# Machine-learning estimates for real and hypothetical materials

| compound | space group | theory | fraction of daylight transmitted by a 10-nm-thick film [%] |
|---|---|---|---|
| Cu₃GaMg₃ | C2/m | ML-DFT-r2SCAN | 23 |
| BaMg₇Y₅ | Imm2 | ML-DFT-r2SCAN | 34 |
| AsCuZr₂ | P2₁/m | ML-DFT-r2SCAN | 31 |
| AlO₂Os₂ | Immm | ML-DFT-r2SCAN | 36 |
| Mg2NiPd9 | P4/mmm | ML-DFT-r2SCAN | 26 |
| Ag₂Al₆Cu₁₅Y₂ | C2/m | ML-DFT-r2SCAN | 35 |
| Ni₂₅Si₉ | P-3 | ML-DFT-r2SCAN | 28 |
| NiPbSe₃Sn | C222 | ML-r2SCAN+rVV10 | 28 |